- Bi1 Cu1 P2 Pt1 Y1 (space group P63/mmc): ML-r2SCAN (remark: without LO-TO splitting) maximum zone-center phonon frequency (no LO-TO splitting) 351 1/cm
- B19 N16 Zn3 (space group P-3m1): ML-r2SCAN resistivity ρ at 300 K 12 micro-ohm cm
- Ce1 Pd1 Tl1 (10-10) surface (space group P-62m): ML-r2SCAN WF 3.2 eV
- Cs2 K4 O5 Zn2 (space group C2/m): ML-HSE06, on the structure from r2SCAN high-frequency dielectric constant (HSE06) 3.0
- KNaPaCl6 (space group P-31c): ML-HSE06 estimated band gap 3.4 eV
- NaTm3P4 (space group Cmmm), (021) surface: an ML model of the study of adsorption in HSE06 (starting from r2SCAN's structures) HSE06 adsorption energy of H -0.6 eV
- BeCu on amorphous SiO2: ML-r2SCAN (remark: a learned potential made the glass) unrelaxed work of separation 1.1 J m⁻²
- amorphous As69Y18Al13 oxynitride with 36% N: ML-r2SCAN (remark: a learned potential made the glass) per-atom formation energy -1.8 eV per atom
- Al1 Fe3 Si4 (102) surface (space group I4/mmm): ML-r2SCAN WF 4.6 eV
- amorphous Al54Ca21P18Si7 oxide: ML-r2SCAN+rVV10 (remark: a learned potential made the glass) material density 2.8 g/cm³
- Sn8Se7S (space group P-1), Se vacancy, in the growth that favours it most: ML-r2SCAN+rVV10 with HSE06 band edges (remark: further charges may be stable) defect formation energy E^f for a mid-gap Fermi level 1.5 eV
- I6 Na2 O18 Si1 (space group R-3): ML-r2SCAN ion-clamped dielectric constant 3.9